Surrogate-model predictions

With ML-estimated HSE06, we obtain for Te on Ge's site next to interstitial Li in diamond-cubic Ge (remark: shallow levels aren't counted) a transition level for +3/+1 relative to the VBM of 0.44 eV.
Calculations on W in place of one Hf atom beside C in place of one Hf atom in m-HfO2 with ML-HSE06 (remark: shallow levels aren't counted) yield a -3/-4 level, VBM-referenced of 4.96 eV.
Calculations on interstitial Na in the first coordination shell of one Re atom in place of a host Zr atom in monoclinic ZrO2 (P21/c) with ML-HSE06 (remark: shallow levels aren't counted) yield a ε(+2/+1) − E_V of 3.5 eV.
Calculations on a pair made of vanadium at the Si position and a C vacancy in 3C-SiC with surrogate hybrid DFT (HSE06) (remark: shallow levels aren't counted) yield a (+1/+2) level relative to the valence band maximum of 0.47 eV.